Surrogate-model predictions

formula	functional	remark	result
La₂O₃(0001) covered by Al(001)	ML-predicted r²SCAN+rVV10	this method failed a lab check: a work of adhesion's change between two substrates	work of separation (WoS) 1.11 J/m2
Cmm2 V2MoO8(010) on F-43m GaAs(110)	ML-predicted r²SCAN+rVV10	-	work of interfacial separation 0.96 J/m2
film of cubic Ir₃Ge₇(110) on tetragonal PbTiO₃(100)	ML-predicted r²SCAN+rVV10	this method failed a lab check: work of separation	work of interfacial separation 1.15 J/m2
film of hexagonal La(0001) on rhombohedral MoS₂(0001)	ML-predicted r²SCAN+rVV10	this method failed a lab check: work of separation	work of interfacial separation 1.32 J/m2
film of L12-ordered CuAu₃(110) on cubic NaCl(110)	ML-predicted r²SCAN+rVV10	this method failed a lab check: work of separation	work of interfacial separation 0.71 J/m2
Pnma SrCaGe(001) on R-3m RbHoSe2(11-20)	ML-predicted r²SCAN+rVV10	-	work of interfacial separation 0.84 J/m2
Ta-terminated Ta₂N(0001) covered by Ir(001)	ML-predicted r²SCAN+rVV10	this method has passed no lab check, and failed one on pairs that react	work of separation (WoS) 7.61 J/m2
film of tetragonal ZnSnAs₂(110) on hexagonal WS₂(0001)	ML-predicted r²SCAN+rVV10	-	work of interfacial separation 0.23 J/m2
film of orthorhombic ZrSi(010) on D03-ordered Fe₃Al(100)	ML-predicted r²SCAN+rVV10	-	work of interfacial separation 3.59 J/m2
Pca21 PtGeSe(010) on Pm-3m CsPbBr3(100)	ML-predicted r²SCAN+rVV10	-	work of interfacial separation 0.42 J/m2
film of hexagonal Ta₄AlC₃(0001) on hexagonal BeO(0001)A	ML-predicted r²SCAN+rVV10	this method failed a lab check: work of separation	work of interfacial separation 2.88 J/m2
I4/mmm Gd2BiO2(103) on Pm-3m YMg(110)	ML-predicted r²SCAN+rVV10	-	work of interfacial separation 1.85 J/m2